Formula & Theory & Remark & Threshold voltage shift ΔV$_{th}$ [V] \\
\hline
stack with a mixed oxide of tantalum (75%) and neodymium (25%) between amorphous SiO$_{2}$ and amorphous HfO$_{2}$ & ML-DFT-r2SCAN & a learned potential made the glass; this method failed a lab check; the HfO2 is largely crystalline & -0.223 \\
stack with a mixed oxide of niobium (75%) and zirconium (25%) between amorphous SiO$_{2}$ and amorphous HfO$_{2}$ & ML-DFT-r2SCAN & a learned potential made the glass; this method failed a lab check; the HfO2 is largely crystalline & -0.163 \\
stack with a mixed oxide of tantalum (75%) and boron (25%) between amorphous SiO$_{2}$ and amorphous HfO$_{2}$ & ML-DFT-r2SCAN & a learned potential made the glass; this method failed a lab check; the HfO2 is largely crystalline & -0.211 \\
stack with a mixed oxide of terbium (75%) and indium (25%) between amorphous SiO$_{2}$ and amorphous HfO$_{2}$ & ML-DFT-r2SCAN & a learned potential made the glass; this method failed a lab check; the HfO2 is largely crystalline & -0.342 \\
amorphous SiO2/HfO2 with an oxide layer of 75% B and 25% V & ML-DFT-r2SCAN & a learned potential made the glass; this method failed a lab check; the HfO2 is largely crystalline & -0.163 \\
amorphous SiO$_{2}$/HfO$_{2}$ gate stack with 3.6×10¹⁴ cations/cm² in its 50% Ti–50% Sn oxide dipole layer & ML-DFT-r2SCAN & a learned potential made the glass; this method failed a lab check; the HfO2 is largely crystalline & -0.116 \\
stack with a mixed oxide of scandium (75%) and gadolinium (25%) between amorphous SiO$_{2}$ and amorphous HfO$_{2}$ & ML-DFT-r2SCAN & a learned potential made the glass; this method failed a lab check; the HfO2 is largely crystalline & -0.209 \\
stack with a mixed oxide of strontium (75%) and aluminum (25%) between amorphous SiO$_{2}$ and amorphous HfO$_{2}$ & ML-DFT-r2SCAN & a learned potential made the glass; this method failed a lab check; the HfO2 is largely crystalline & -0.889 \\